Surrogate-model predictions

compound & symmetry & system & method & remark & result \\
\hline
anatase TiO2 & I41/amd & sodium replacing a titanium atom paired with zinc on the titanium site & ML-estimated HSE06 & - & binding energy for E_F pinned at the host's own trapped hole's level 0.69 eV \\
orthorhombic Si2N2O & - & complex of one Y atom in place of a host Si atom and the Ni_i defect at nearest-neighbour separation & surrogate HSE06 & shallow levels aren't counted & +1/0 thermodynamic level (from VBM) 1.26 eV \\